Surrogate-model predictions

a Fddd SrN$_6$(011)/Pnnm CaCl$_2$(010) stack was studied in surrogate r²SCAN+rVV10, where its ideal work of separation equals 0.64 J/m2. Within surrogate r²SCAN+rVV10, Cmc21 Si2N2O(100) on R-3m LiCoO2(0001) is found to have an ideal work of separation of 1.36 J/m2. Within surrogate r²SCAN+rVV10, Pnnm NiSb2(010) on P6322 Ni3N(11-21) is found to have an ideal work of separation of 2.06 J/m2. Within surrogate r²SCAN+rVV10, P63/mmc Ta3AlC2(0001) on P6/mmm SrPd5(0001) is found to have an ideal work of separation of 5.26 J/m2.